Machine-learning estimates, not calculations

[ML-r2SCAN+rVV10] hexagonal V2AlC(0001) grown on tetragonal Hf3Si2(100): work of interfacial separation = 4.16 J/m^2
[ML-r2SCAN+rVV10] orthorhombic Cu3Ge(001) grown on trigonal Ge2As2Te5(0001) (remark: this method failed a lab check: work of separation): work of interfacial separation = 0.92 J/m^2
[ML-r2SCAN+rVV10] hexagonal ZrNi3(10-10) grown on hexagonal Cr2AlC(0001): work of interfacial separation = 5.02 J/m^2
[ML-r2SCAN+rVV10] orthorhombic Cr3C2(001) grown on orthorhombic Bi2SiO5(100) (remark: this method failed a lab check: work of separation): work of interfacial separation = 3.1 J/m^2
[ML-r2SCAN+rVV10] tetragonal MoO2(100) grown on tetragonal ZrO2(101) (remark: this method failed a lab check: work of separation): work of interfacial separation = 0.89 J/m^2
[ML-r2SCAN+rVV10] cubic YbHg(100) grown on tetragonal RbAlF4(111) (remark: this method failed a lab check: work of separation): work of interfacial separation = 0.94 J/m^2
[ML-r2SCAN+rVV10] Pb(111) on a β-YF3-type YF3(001) substrate (remark: this method failed a lab check: a work of adhesion's change between two substrates): work of separation (WoS) = 0.39 J/m^2
[ML-r2SCAN+rVV10] cubic Rb2Te(111) grown on orthorhombic BaI2(001): work of interfacial separation = 0.27 J/m^2